ML estimates for real and hypothetical materials:

Compound; Space group; System; Functional; Remark; Result
CsTi2SbO6; P-1; -; ML-r²SCAN; -; cohesive energy with spin-orbit coupling 5.6 eV/atom
potassium rubidium gallium hydride KRbGa₂H₈; R3̄m; -; ML-r²SCAN shifted to the HSE06 gap; -; birefringence at long wavelengths 0.007
Ac2GaAlO6; C2/m; -; ML-r²SCAN+SOC; -; conduction spin splitting 0 meV
magnesium beryllium sulfide MgBeS₂; I4̄2d; point defect Mg(S); ML-r²SCAN+rVV10 with HSE06 band edges; further charges may be stable; transition level below conduction band (0/-1) 0.4 eV
intermetallic CrAuAl₂; Fm3̄m; -; ML-r²SCAN; -; lead of parallel spins over the best other order 33 meV per magnetic atom
MgRhGe; P4/nmm; -; ML-r²SCAN; -; resistivity times mean free path 14 ×10⁻¹⁶ Ω m²
intermetallic Y₂Pt₃Sn₅; Cmc2₁; -; ML-r²SCAN; -; formation energy with spin-orbit coupling -0.8 eV/atom
intermetallic SrRhAuZn₂; P4/nmm; -; ML-r²SCAN; -; elastic constant (C66) 20 GPa
gallium rhodium oxide GaRhO₃; P6₃/mmc; -; ML-r²SCAN; -; estimated gap slope with log volume -4.0 eV
aluminum cobalt phosphide Al₃Co₂P₂; Cmcm; -; ML-r²SCAN; -; reflectance (650 nm) 46 %
neodymium yttrium copper germanide NdY₈Cu₂Ge₁₆; R3m; -; ML-r²SCAN; probably metallic, and in good metals electrons carry most of the heat; minimum lattice thermal conductivity 0.75 W/(m K)
CdZn₃(CO₃)₄; R32; -; ML-r²SCAN shifted to the HSE06 gap; -; refractive index at 589 nm (across c) 1.8